Machine-learning estimates, not calculations

{"compound": "Mg₂Sn (111) (Fm3̄m) deposited on Sb₂Se₃ (100) (Pnma)", "method": "surrogate r²SCAN+rVV10", "work of separation per unit area [J/m^2]": 0.51}
{"compound": "Ge (100) (Fd3̄m) deposited on Ca₃SnO (110) (Pm3̄m)", "method": "surrogate r²SCAN+rVV10", "work of separation per unit area [J/m^2]": 1.38}
{"compound": "TlBiS₂ (0001) (R3̄m) deposited on ZrO₂ (111) (Fm3̄m)", "method": "surrogate r²SCAN+rVV10", "work of separation per unit area [J/m^2]": 0.27}
{"compound": "Ir₄Si₅ (001) (P2₁/m) deposited on CdBr₂ (0001) (P6₃mc) [4H polytype]", "method": "surrogate r²SCAN+rVV10", "remark": "this method failed a lab check: work of separation", "work of separation per unit area [J/m^2]": 0.25}
{"compound": "Nb₂C (201) (Pnma) deposited on ZnF₂ (100) (P4₂/mnm)", "method": "surrogate r²SCAN+rVV10", "remark": "this method failed a lab check: work of separation", "work of separation per unit area [J/m^2]": 1.86}
{"compound": "Pb (111)/TiSi-terminated Ti₅Si₃ (101̄1) interface", "method": "surrogate r²SCAN+rVV10", "remark": "this method has passed no lab check, and failed one on pairs that react", "interface separation energy [J/m^2]": 1.68}
{"compound": "RbHoS₂ (112̄0) (R3̄m) deposited on TmOI (001) (P4/nmm)", "method": "surrogate r²SCAN+rVV10", "work of separation per unit area [J/m^2]": 0.25}
{"compound": "NiAs (101̄1) (P6₃/mmc) deposited on Cu₂SnTe₃ (010) (Imm2)", "method": "surrogate r²SCAN+rVV10", "work of separation per unit area [J/m^2]": 1.2}
{"compound": "BaZrN₂ (001) (P4/nmm) deposited on MgO (100) (Fm3̄m)", "method": "surrogate r²SCAN+rVV10", "work of separation per unit area [J/m^2]": 0.69}
{"compound": "Fdd2 Au2O3(010) on P-3m1 Pr2O3(0001)", "method": "surrogate r²SCAN+rVV10", "work of separation per unit area [J/m^2]": 2.67}
{"compound": "YPd₃ (111) (Pm3̄m) deposited on NbN (101̄0) (P6̄m2)", "method": "surrogate r²SCAN+rVV10", "work of separation per unit area [J/m^2]": 2.26}
{"compound": "HfW₂ (111) (Fd3̄m) deposited on BaSiO₃ (001) (P2₁2₁2₁)", "method": "surrogate r²SCAN+rVV10", "remark": "this method failed a lab check: work of separation", "work of separation per unit area [J/m^2]": 1.67}